{"compound": "ThW6S8", "space_group": "R-3", "system": "(0001) surface", "method": "ML-RPBE", "ΔE_H (RPBE) [eV]": 0.14}
{"compound": "monolayer PdS2 on a Ni(100) electrode", "method": "ML-r²SCAN+rVV10", "unrelaxed separation energy per unit area [J/m2]": 2.70}
{"compound": "InTaN2", "space_group": "Pnma", "method": "ML-r2SCAN", "room-temperature resistivity [μΩ cm]": 61}
{"compound": "SrPt gate electrode on HfO2", "method": "ML-r2SCAN", "remark": "a learned potential made the glass", "unrelaxed interfacial separation energy per unit area [J/m2]": 2.12}
{"compound": "Sn(100) on a Si2N2O(010) (sinoite type) substrate", "method": "ML-r²SCAN+rVV10 with HSE06 band edges", "electron barrier height [eV]": 4.26}
{"compound": "SrBi6O4(PO4)4", "space_group": "P-1", "system": "Li(Sr) center", "method": "ML-r²SCAN with HSE06 band edges", "remark": "further charges may be stable", "(+/0) charge transition level above the VBM [eV]": 0.46}
{"compound": "amorphous Y47Ti45Si8 oxide", "method": "ML-r2SCAN", "remark": "a learned potential made the glass", "predicted E_g including tail states [eV]": 3.32}
{"compound": "Ga3HfCu4", "space_group": "Pmn21", "method": "ML-r2SCAN", "predicted band gap [eV]": 0.00}
{"compound": "indium bismuthide (InBi)", "space_group": "Fm-3m", "system": "(331) surface plane", "method": "ML-r2SCAN", "work function [eV]": 4.18}
{"compound": "copper (Cu)", "space_group": "Fm-3m", "system": "In at infinite dilution", "method": "ML-r2SCAN", "heat of solution ΔH_sol from the pure element [eV]": 0.38}
{"compound": "(10-12)-oriented Ir15Pd2Pt surface", "space_group": "P31m", "method": "ML-r2SCAN", "surface energy per unit area [J/m2]": 2.56}
{"compound": "Sc3ZrIn4", "space_group": "Pmma", "method": "ML-r2SCAN", "formation enthalpy [eV per atom]": -0.49}
{"compound": "Na2Cu4S3", "space_group": "C2/m", "system": "N(S) center", "method": "ML-HSE06", "remark": "further charges may be stable", "(0/−) charge transition level above the VBM [eV]": 0.07}
{"compound": "ScAl3 in contact with ZnS(001)", "method": "ML-r2SCAN", "interface energy E_int [J/m2]": -0.03}
{"compound": "InHfTaO6", "space_group": "P212121", "method": "ML-HSE06", "ε_∞": 4.33}
{"compound": "ferroelectric orthorhombic HfO2(100)/tetragonal Rb2HgO2(001) junction", "method": "ML-r²SCAN+rVV10 with HSE06 band edges", "VBO (HfO2 − Rb2HgO2) [eV]": -4.14}